| formula | symmetry | system | functional | remark | result |
|---|---|---|---|---|---|
| Sb3Ir on amorphous SiO2 | - | - | ML-DFT-r2SCAN | a learned potential made the glass; this method failed a lab check | effective metal work function 4.47 eV |
| In3Si4O12 | R3, No. 146 | - | ML-DFT-r2SCAN | - | modulus of rigidity 47.4 GPa |
| Ga7AlSc2Te6Se7 | P21/m, No. 11 | - | ML-DFT-r2SCAN | - | effective mass of holes 1.45 m_0 |
| AlZrTi | I4mm, No. 107 | - | ML-DFT-r2SCAN | - | Drude plasma frequency 3.39 eV |
| Cr3V4TaSr2O14 | P21/c, No. 14 | - | ML-r²SCAN+U | - | effective mass of electrons 7.4 m_0 |
| film of silver(001) on rock salt-type sodium fluoride (110) | - | - | ML-r²SCAN+rVV10 with HSE06 band edges | - | Φ_Bn 3.65 eV |
| TaNb4Se2O2 | C2/m | (10-1) surface | ML-DFT-r2SCAN | - | workfunction 3.65 eV |
| amorphous In51Sn23Hf19Au7 oxide | - | - | ML-r²SCAN+rVV10 | a learned potential made the glass | density 7.48 g/cc |